{"formula": "InNaSe2", "sg": "C2/c", "xc": "ML-r²SCAN+SOC", "energy separation of the spin-split conduction bands [meV]": 0.0}
{"formula": "Gd6Sc3Co2Pd4", "sg": "C2/m", "xc": "ML-r2SCAN", "DOS at the Fermi level [per eV per atom]": 0.72}
{"formula": "TaCrSi4", "sg": "C2/m", "xc": "ML-r2SCAN", "solar-weighted absorptance of an optically thick sample [%]": 51.9}
{"formula": "PtCoV2", "sg": "P4/mmm", "xc": "ML-r2SCAN", "resistivity–mean free path product along the best axis [×10⁻¹⁶ Ω m²]": 7.2}
{"formula": "BaH2SiP4O14", "sg": "C2", "xc": "ML-r2SCAN", "optical reflectivity at photon energies below Eg": 0.0530}
{"formula": "CaAg40Si7O32", "sg": "Cm", "xc": "ML-r²SCANh", "estimated Eg^SOC [eV]": 1.27}
{"formula": "CrZr2BaO5", "sg": "I4/mcm", "xc": "ML-r²SCAN+U", "relative change in magnetic moment per unit volumetric strain, (dM/M)/(dV/V)": 0.30}
{"formula": "Cs2B6H6", "sg": "Fm-3m", "xc": "ML-r2SCAN", "density ρ [g/cm3]": 2.49}